# A fitted model's guesses for real and hypothetical materials (not simulated directly)

We ran ML-r2SCAN+rVV10 on NbCl₄F (I4̄) and found that its hole mass is 10.7 m_e.